ML-r2SCAN+rVV10 gives K2BeSe2 in Ibam (at 300 K) a 100 × κC/(κP + κC) of 7.4.
ML-DFT (r2SCAN) predicts that Ca5ZnN4 in Pmmn (at 300 K) has a 100 × κC/(κP + κC) of 10.6.
ML-r2SCAN+U predicts that MoSi2O7 in P2/c (at 300 K) has a 100 × κC/(κP + κC) of 15.9.
ML-DFT (r2SCAN) gives SnYRbS4 in P2_1, no. 4 (evaluated at temperature T = 300 K) a 100 × κC/(κP + κC) of 12.2.
ML-r2SCAN+rVV10 gives Sr2GeTe2Se2 in P3_121, no. 152 (evaluated at temperature T = 300 K) a 100 × κC/(κP + κC) of 29.2.
ML-r2SCAN+U predicts that BaCo2P2Se8 in Cc, no. 9 (evaluated at temperature T = 300 K) has a 100 × κC/(κP + κC) of 30.1.
ML-DFT (r2SCAN) gives MgCuP2O7 in P2_1/c, no. 14 (evaluated at temperature T = 300 K) a 100 × κC/(κP + κC) of 10.3.
ML-r2SCAN+rVV10 gives YGeSb2PSe10 in P-1, no. 2 (evaluated at temperature T = 300 K) a 100 × κC/(κP + κC) of 22.6.
ML-DFT (r2SCAN) predicts that Cu2Al2ScLiSe6 in Pnma, no. 62 (evaluated at temperature T = 300 K) has a 100 × κC/(κP + κC) of 17.7.
ML-DFT (r2SCAN) predicts that Zn3Mg5Sb2S8O5 in P-1, no. 2 (evaluated at temperature T = 300 K) has a 100 × κC/(κP + κC) of 7.9.
ML-DFT (r2SCAN) predicts that TaIn3O7 in P-1, no. 2 (evaluated at temperature T = 300 K) has a 100 × κC/(κP + κC) of 26.8.
ML-DFT (r2SCAN) gives Li6Rb2K2TeO11 in C2/c, no. 15 (evaluated at temperature T = 300 K) a 100 × κC/(κP + κC) of 31.8.
ML-DFT (r2SCAN) predicts that Tl3K2Cs4F18 in P-42m, no. 111 (evaluated at temperature T = 300 K) has a 100 × κC/(κP + κC) of 40.1.
ML-DFT (r2SCAN) predicts that Ni3K2Se4 in Fmmm, no. 69 (evaluated at temperature T = 300 K) has a 100 × κC/(κP + κC) of 8.0.
ML-r2SCAN+rVV10 gives ZrGeTeSe3 in Cmc2_1, no. 36 (evaluated at temperature T = 300 K) a 100 × κC/(κP + κC) of 1.3.
ML-DFT (r2SCAN) gives RuLa2N6 in P2_1/c, no. 14 (evaluated at temperature T = 300 K) a 100 × κC/(κP + κC) of 11.8.
ML-DFT (r2SCAN) gives V2LuYO8 in C2/c, no. 15 (evaluated at temperature T = 300 K) a 100 × κC/(κP + κC) of 12.0.
ML-DFT (r2SCAN) predicts that PaGdO4 in C2/c, no. 15 (evaluated at temperature T = 300 K) has a 100 × κC/(κP + κC) of 6.5.
ML-r2SCAN+U predicts that PbMnO2(OH) in Cmc21 (at 300 K) has a 100 × κC/(κP + κC) of 9.3.
ML-DFT (r2SCAN) gives TlLaO3 in R3c, no. 161 (evaluated at temperature T = 300 K) a 100 × κC/(κP + κC) of 9.0.
ML-DFT (r2SCAN) predicts that C26H24N6O8 in P-1, no. 2 (evaluated at temperature T = 300 K) has a 100 × κC/(κP + κC) of 20.6.
ML-DFT (r2SCAN) gives Li3VOS3 in Fdd2 (at 300 K) a 100 × κC/(κP + κC) of 14.2.
ML-r2SCAN+rVV10 gives NbK3S4 in P-43m, no. 215 (evaluated at temperature T = 300 K) a 100 × κC/(κP + κC) of 35.2.
ML-r2SCAN+rVV10 predicts that YGeTe3 in C2/m, no. 12 (evaluated at temperature T = 300 K) has a 100 × κC/(κP + κC) of 4.8.
ML-r2SCAN+rVV10 gives CsRb6PoPt3Au in Pmma, no. 51 (evaluated at temperature T = 300 K) a 100 × κC/(κP + κC) of 22.8.
ML-DFT (r2SCAN) predicts that CaPdGa2O6 in R-3, no. 148 (evaluated at temperature T = 300 K) has a 100 × κC/(κP + κC) of 2.7.
ML-DFT (r2SCAN) gives FeSeF in C2, no. 5 (evaluated at temperature T = 300 K) a 100 × κC/(κP + κC) of 5.1.
ML-DFT (r2SCAN) predicts that SrHCl in P4/nmm (at 300 K) has a 100 × κC/(κP + κC) of 2.7.
ML-r2SCAN+U predicts that GaInAl2F12 in P2_1/m, no. 11 (evaluated at temperature T = 300 K) has a 100 × κC/(κP + κC) of 16.7.
ML-r2SCAN+U gives MnCoTe2O6 in C2, no. 5 (evaluated at temperature T = 300 K) a 100 × κC/(κP + κC) of 18.4.
ML-DFT (r2SCAN) gives Sn2CdBeP4 in I-4, no. 82 (evaluated at temperature T = 300 K) a 100 × κC/(κP + κC) of 0.0.
ML-DFT (r2SCAN) gives Cu3SrO4 in Cmmm, no. 65 (evaluated at temperature T = 300 K) a 100 × κC/(κP + κC) of 5.8.